Surrogate-model predictions

formula, functional, remark, result
cubic C(111) deposited on AlP(111)A, estimated r²SCAN+rVV10, -, interface separation energy 3.38 J/m2
hexagonal Co(101̄1) deposited on In₂Ge₂O₇(010), estimated r²SCAN+rVV10, this method failed a lab check: work of separation, interface separation energy 1.84 J/m2
Cu(100) deposited on Bi₂TeO₆(010), estimated r²SCAN+rVV10, this method failed a lab check: work of separation, interface separation energy 1.6 J/m2
Pnma IrSi(010) on Cmcm YGe(001), estimated r²SCAN+rVV10, -, interface separation energy 2.59 J/m2
Sr₄As₂O(001) deposited on ZrGeO₄(001), estimated r²SCAN+rVV10, -, interface separation energy 0.99 J/m2
Ta₃N₅(110) (pseudobrookite structure) with a Li(110) overlayer, estimated r²SCAN+rVV10, this method failed its lab check, work of interfacial separation per unit area 1.67 J/m2
Pt₂Si₃(0001) deposited on Fe(111), estimated r²SCAN+rVV10, -, interface separation energy 4.75 J/m2
PaAs(100) deposited on Cu₃Ge(001), estimated r²SCAN+rVV10, -, interface separation energy 2.08 J/m2
NbAs(103) deposited on Bi₂O₂Se(103), estimated r²SCAN+rVV10, this method failed a lab check: work of separation, interface separation energy 1.06 J/m2
La(001) on ZnTiO3(10−14) (ilmenite structure), estimated r²SCAN+rVV10, this method failed a lab check: a work of adhesion's change between two substrates, work of interfacial separation per unit area 2.03 J/m2
Ba₄As₂O(001) deposited on Ca₂ZnN₂(001), estimated r²SCAN+rVV10, -, interface separation energy 0.67 J/m2
CuTe(001) deposited on ZrB₂(0001), estimated r²SCAN+rVV10, -, interface separation energy 2.21 J/m2
PtF₄(110) deposited on Ag₂BaGeS₄(100), estimated r²SCAN+rVV10, -, interface separation energy 1.11 J/m2
Im-3m Li(110) on I4/mmm NbPd3(101), estimated r²SCAN+rVV10, -, interface separation energy 2.72 J/m2
body-centered cubic W(100) deposited on Ir₃Si(001), estimated r²SCAN+rVV10, -, interface separation energy 6.16 J/m2
NbAs(103) deposited on SrCaSi(100), estimated r²SCAN+rVV10, this method failed a lab check: work of separation, interface separation energy 1.14 J/m2